Note: every value here is a machine-learned estimate of the named method's result; none was calculated or measured. Some random noise has been added.

ML-predicted r2SCAN puts the dopant segregation energy for antimony substituting for Si at the buried interface of WSi₂ (MoSi2 type)-covered Si(001) (remark: an idealized interface) at about -1.0 eV.
Modelling a Coᵢ-Hfᵢ pair in zinc-blende SiGe (alloy with ordered site occupancy) with ML-predicted HSE06, one finds that the binding energy (neutral defects, > 0 is attractive) is 1.34 eV.
The entry for the Co(0001)/Al-terminated V₂AlC(0001) (211 MAX structure) interface after the addition of an amount of titanium equivalent to 1/3 ML (remark: not checked against measurements) records the ML-predicted r2SCAN separation energy per unit area (after relaxation, impurity kept on the side that minimizes the energy) as 2.30 J m⁻².
With the ML-predicted r2SCAN functional, the relaxed work of separation for the Ni(001)/HfO₂(001) (baddeleyite structure) junction incorporating an amount of oxygen equivalent to 2/3 ML (remark: not checked against measurements) works out to 0.16 J m⁻².
The ML-predicted HSE06 result for the interstitial-to-cluster binding energy of gold at an interstitial site added to the Sn3V complex in Si (silicon) (remark: all defects neutral) is 3.4 eV.
Method: ML-predicted HSE06; property: stepwise interstitial binding energy; structure: the complex formed when the F_i defect joins the vacancy-dopant cluster SV in germanium (remark: all defects neutral); value: 1.8 eV.
The ML-predicted HSE06 pair binding energy for neutral defects (positive means attraction) for Nb_{i}–P_{Ge} in α-germanium is 0.5 eV.
Result for As on Ge's site next to interstitial Zr in diamond-cubic Ge (Fd-3m), ML-predicted HSE06 level, pair binding energy for neutral pair from neutral constituents (positive if bound): about 0.6 eV.
The predicted interfacial work of separation (both surfaces relaxed, impurity retained by the one that binds it more strongly) for Mo(110) on Mo-terminated SrMoO₃(001) (cubic perovskite structure) with 1.4e15 atoms/cm² of carbon where the two meet (remark: this method has passed no lab check, and failed one on pairs that react), using ML-predicted r2SCAN+rVV10, is 1.68 J m⁻².
